Estimates, from a fitted model

For each compound: ML-estimated total thermal conductivity [W m⁻¹ K⁻¹]; ML-estimated energy of formation [eV/atom]; ML-estimated Debye temperature θ_D [K]
strontium iridium antimonide (SrIrSb) 7.8 -0.71 223
Er2Yb2Gd2Si6O21 3.83 -3.5 474
BiPdSCl2 0.93 -0.69 177
TiAs2O3Cl8 1.03 -1.3 181
AgF0.7I0.3 0.432 -0.9 145
cesium lithium phosphide (CsLi2P) 2.20 -0.63 257
In3Ga5O12 11.0 -2.1 504
praseodymium gallium oxide (Pr3Ga5O12) 6.4 -2.9 500
BaSr(CO3)2 1.25 -2.5 349
chromium titanium oxide (Cr4Ti3O14) 5.3 -2.6 651
Er2Yb2Lu2C6O21 3.18 -2.7 414
Ce2PrSmCl2O5 1.66 -3.6 322
strontium ytterbium antimonide (Sr2YbSb2) 1.37 -1.2 197
ZrGeSn 22.6 -0.64 350
thulium scandium oxide (TmScO3) 2.92 -3.9 511
Cu3NbS1.56Se2.44 2.67 -0.63 261
La0.0188Yb0.0012MgSiN2O0.03 16.1 -1.4 862
Yb2Hf2Se2O13 4.01 -2.6 390
Cd0.89Mn0.11Te 1.79 -0.50 153
CrOBr0.02Cl0.98 9.9 -1.9 336
europium zinc telluride (Eu0.05Zn0.95Te) 5.2 -0.65 212
thulium yttrium oxide (TmYO3) 4.09 -3.9 447
CsCdAs 1.45 -0.50 169
gallium tin telluride (GaSnTe3) 0.74 -0.31 165